compound	method	remark	result
film of trigonal ZrTe2(0001) on rhombohedral GeSb2Te4(0001)	ML-r2SCAN+rVV10	this method failed a lab check	work of separation 0.28 J/m²
a-Zr0.53Si0.35Ba0.12Ox	ML-r2SCAN+rVV10	a learned potential made the glass	density 4.36 g/cm³